# Neural-network predictions for known or invented materials (not first-principles results)

Calculations on Li2TiWN4 [Imm2] with ML-r2SCAN yield a bulk modulus of 133 GPa.
With ML-r2SCAN+rVV10, we obtain for the Pb (110)/single-layer WSi2N4 contact a unrelaxed work of separation of 0.29 J/m².
With ML-r2SCAN, we obtain for VCr4Ni4W3 [Imma, orthorhombic] a predicted band gap of 0.00 eV.
Calculations on the interface between Ir (111) and molybdenum disilicide-structured MoSi2 (101) with ML-r2SCAN+rVV10 (remark: this method failed a lab check) yield a work of separation of 4.66 J/m².
Calculations on CaAg8Zn3Si4Te8Se8 [C2, monoclinic] with ML-G0W0 with spin-orbit coupling yield a predicted band gap of 1.63 eV.
Calculations on amorphous Si-Lu-O (cation ratio Si:Lu = 94:6) with ML-r2SCAN+rVV10 (remark: a learned potential made the glass) yield a Young's modulus of 69 GPa.
Calculations on the PdCoO2/Si (100) interface with ML-r2SCAN yield an interface energy of -4.80 J/m².
Calculations on Li3CaRhO6 [C2, monoclinic] with ML-r2SCAN+U yield a hole mass of 5.1 m_e.